Estimated by a model fitted to DFT

NiGe(101) deposited on Pt2Si3(0001)
functional: ML-estimated r2SCAN+rVV10
work of separation: 2.61 J/m^2

Ge2As2Te5(0001) deposited on BaCu2Se2(101)
functional: ML-estimated r2SCAN+rVV10
work of separation: 0.45 J/m^2

Fe4N(110) deposited on Mo2GaC(0001)
functional: ML-estimated r2SCAN+rVV10
work of separation: 4.85 J/m^2

Pt(111) deposited on Ta5Ge3(110)
functional: ML-estimated r2SCAN+rVV10
work of separation: 5.42 J/m^2

TiN(001) on YB6(111) (calcium hexaboride structure)
functional: ML-estimated r2SCAN+rVV10
remark: this method has passed no lab check, and failed one on pairs that react
work of separation: 1.28 J/m^2

β-W(100) deposited on Sb2Te2Se(0001)
functional: ML-estimated r2SCAN+rVV10
remark: this method failed a lab check: work of separation
work of separation: 2.36 J/m^2

Ga(010) on top of MnP-structured NiSi(011)
functional: ML-estimated r2SCAN+rVV10
remark: this method has passed no lab check, and failed one on pairs that react
work of separation: 2.23 J/m^2

Na(110) on top of N-terminated ε-Fe2N-structured Ta2N(11−21)
functional: ML-estimated r2SCAN+rVV10
remark: this method has passed no lab check, and failed one on pairs that react
work of separation: 0.96 J/m^2

Li2Te(110) deposited on Ba2ZnAs2(010)
functional: ML-estimated r2SCAN+rVV10
work of separation: 0.51 J/m^2

tetragonal MoO2(100) deposited on hexagonal NbN(10-11)
functional: ML-estimated r2SCAN+rVV10
work of separation: 3.01 J/m^2

YPt2(110) deposited on Pd4S(100)
functional: ML-estimated r2SCAN+rVV10
work of separation: 3.18 J/m^2

ScGe(001) deposited on CoSn2(110)
functional: ML-estimated r2SCAN+rVV10
work of separation: 1.88 J/m^2